Formula, Symmetry, System, Theory, Remark, Result
FrCsS, "Pnma, #62", (100) surface plane, ML-r2SCAN+rVV10, -, surface energy γ 0.3 J/m²
BrBiCl4, C2/c, -, ML-r2SCAN+rVV10, -, estimated VBM–CBM gap 2.7 eV
Zn in Ni at 550 K, -, -, ML-r2SCAN meta-GGA, -, ΔG_seg at grain boundaries -0.2 eV
Y6N5, "C2/m, #12", -, ML-r2SCAN meta-GGA, -, bulk elastic modulus 139 GPa
Fe2GeO4, "Fddd, #70", (111) surface plane, ML-r2SCAN meta-GGA, -, ionisation energy 3.9 eV
Sr2CdNi3Pt3O12, "P21/c, #14", 300 K, ML-r2SCAN+U, -, isotopically pure lattice thermal conductivity 6 W m-1 K-1
Fe2Ni3Rh, "Cmmm, #65", "neutral Fe-site vacancy, under iron-rich conditions", ML-r2SCAN meta-GGA, -, energy of formation 1.9 eV
CsBiMo2O8, "C222, #21", (110) surface plane, ML-r2SCAN meta-GGA, -, surface energy γ 0.3 J/m²
Lu4CuNiO8, "Fdd2, #43", "(010) surface plane, from the bulk band edges", ML-r2SCAN meta-GGA, -, ionisation energy 5.3 eV
K2AgMo6W3Se9, "P63/m, #176", (10-11) surface plane, ML-DFT (PBEsol), -, surface energy γ 0.4 J/m²
K0.5Na0.5TaO3/KTa0.5Sb0.5O3 on SrTiO3(001), -, -, an ML model of a dielectric-dependent hybrid + SOC, this method failed a lab check, conduction-band offset (second layer minus the first layer) 1.1 eV
Co2CuGa4, "I4/mmm, #139", -, ML-r2SCAN meta-GGA, -, estimated VBM–CBM gap 0.0 eV